Approximate values: calculated results with some random noise added.

Our approximate r2SCAN+rVV10 with HSE06 band edges estimate of the hole barrier from Bi2Te2Se into PbFI for the 2D heterostructure PbFI/Bi2Te2Se (remark: this method failed a lab check: barrier for holes) is about 1.62 eV.
In the approximate HSE06 with spin–orbit coupling description of AlAs/AlAs0.5625P0.4375 on GaAs(001), the hole barrier from AlAs into AlAs0.5625P0.4375 is 0.08 eV.
Approximate r²SCAN puts the upper limit on E_mig for 3D diffusion for interstitial C (C_i) diffusion in orthorhombic NiSi at about 1.47 eV.
The metastable Ec − ε(0/1-) that approximate HSE assigns to the S_N–Va_N center in c-BN (remark: S_N–v_N(0) can rearrange into a lower defect; S_N–v_N can rearrange into a lower defect) is 0.15 eV.
The approximate r²SCAN functional places the site energy w.r.t. the main interface site (substituting for N, 4th GaN atomic layer) for Al0.25Ga0.75N on (0001) GaN with S substitution for N at the interface (2.85 × 10¹⁴ atoms per square centimeter) at 0.0 eV.
The electron barrier from In0.625Ga0.375As into In0.9375Ga0.0625P for In0.625Ga0.375As/In0.9375Ga0.0625P on InP(110), according to approximate HSE06 with spin–orbit coupling, is about 0.46 eV.
[approximate r2SCAN with HSE06 band edges] The Schottky barrier to the valence band for 3C-SiC(001) contacted by CaPb3 (remark: this method failed its lab check) is about 1.9 eV.
Using approximate HSE, we find that the binding energy of the complex for Fermi level in the middle of the gap (energy released on pairing) for the Ti_Hf–H_i center in orthorhombic HfO2 (Pca21, No. 29) is 0.01 eV.
Entry for C_O in monoclinic HfZrO4 (Pc, No. 7, ordered alloy phase) (remark: the host may rearrange around C_O(+6); C_O(+6) may not be converged; the host may rearrange around C_O(+4)): approximate r²SCAN ε(6+/4+) − Ev = 1.5 eV.
The approximate r2SCAN+rVV10 with HSE06 band edges result for the electron barrier from Ca2GeO4 into CaO of CaO(100) (Fm-3m)/Ca2GeO4(100) (Pnma) is about 0.3 eV.
If you need the E(P site, 6th atomic layer of InP) − E(main interface site) for O in place of As or P at the interface of In0.5Ga0.5As on InP(001) (1.43×10¹⁴ per cm²), approximate r²SCAN gives about 0.03 eV.
The binding energy of the complex for neutral defects (energy released on pairing) obtained with approximate HSE for the Pt_Si–H_i center in diamond cubic Si (Fd-3m, No. 227) is 1.98 eV.
This section concerns Al-vacancy-assisted migration of Al-site Pt in fcc Al, whose vacancy formation energy in approximate r²SCAN is about 0.63 eV.
Note on the Hf_Al–Va_N center in wurtzite AlN: binding energy of the complex for (Hf_Al–Va_N)^{1-} from Hf_Al^{0} + Va_N^{1-} (energy released on pairing) with approximate PBE0 is about 3.04 eV.
Based on approximate r²SCAN, the highest transition state energy for dopant hopping for Sc-vacancy-assisted migration of Sc-site Ga in bixbyite Sc2O3 (charge state -3) is estimated at about 1.42 eV.
For the H_i–N_i center in wurtzite AlN (P63mc, No. 186), the metastable Ec − ε(0/1-) expected from approximate HSE is 0.36 eV.
[approximate r2SCAN+rVV10 with HSE06 band edges] The hole barrier from MgRh2O4 into HfS2 for MgRh2O4(111) (Fd-3m)/HfS2(0001) (P-3m1) is about 0.28 eV.
